Within ML-r²SCAN+U, CrPW2O8 (P6_3/m) is found to have a spacing between the uppermost valence band and the next one of like spin of 0.006 eV.
Within ML-r2SCAN, WNbTa4 (P4/mmm) is found to have an interband contribution to ε2 at 1 eV of 15.5.